Estimates, from a fitted model

Columns: ML-estimated Debye temperature [K]; ML-estimated formation enthalpy [eV per atom]; ML-estimated melting point [K]; ML-estimated mean atomic volume [Å^3]; ML-estimated polycrystalline bulk modulus [GPa]
rhombohedral Tm0.1Pr0.9 [R-3m, #166] 152, -0.08, 1204, 34.1, 31.5
LaAsPd 254, -1.31, 1690, 22.1, 89
FeTaAs 362, -0.44, 1896, 14.62, 191
B0.06Kr0.94 87.3, -0.80, 159, 40.4, 5.4
Pb2TiLa 180, -0.52, 1500, 26.2, 66
LuAuCd 195, -0.64, 1470, 21.3, 93
GaTa3C2 441, -0.63, 2541, 13.07, 248
ZnTaSi 400, -0.35, 1791, 14.86, 156